# Estimates from a network trained on simulations for possibly hypothetical materials (not calculations)

According to ML-PBEsol, a (010)-oriented surface of Sr$_{2}$Ta$_{2}$O$_{7}$ [Cmc2$_{1}$] has an ionization energy of 6.85 eV.
According to ML-r2SCAN, the (10-14) surface of Sr2HgO3 [R-3m] has an ionization energy of 4.39 eV.